{"compound": "CaCo2Ga", "space_group": "R-3m", "method": "ML-r²SCAN", "K0 [GPa]": 73}
{"compound": "Fe5IrV4", "space_group": "P4/mmm", "method": "ML-r²SCAN", "K0 [GPa]": 146}
{"compound": "AsIn2Ti6", "space_group": "P-62m", "method": "ML-r²SCAN", "K0 [GPa]": 114}
{"compound": "HgAsXe3F18", "space_group": "R-3c", "method": "ML-r2SCAN+rVV10", "K0 [GPa]": 18.2}
{"compound": "Dy4I3Sb2", "space_group": "P-62m", "method": "ML-r2SCAN+rVV10", "K0 [GPa]": 31.6}
{"compound": "RbTiAsS", "space_group": "P21/m", "method": "ML-r²SCAN", "K0 [GPa]": 35.8}
{"compound": "Lu2Mn2O7", "space_group": "Fd-3m", "method": "ML-r²SCAN", "K0 [GPa]": 221}
{"compound": "CMgNiZn", "space_group": "R3m", "method": "ML-r²SCAN", "K0 [GPa]": 108}
{"compound": "Fe6SSn", "space_group": "R-3m", "method": "ML-r²SCAN", "K0 [GPa]": 123}
{"compound": "PtSeS", "space_group": "P3m1", "method": "ML-r2SCAN+rVV10", "K0 [GPa]": 53}
{"compound": "In2Mg3Te4", "space_group": "P-3m1", "method": "ML-r²SCAN", "K0 [GPa]": 28.9}
{"compound": "LaTi2Zn9Zr2", "space_group": "R-3m", "method": "ML-r²SCAN", "K0 [GPa]": 99}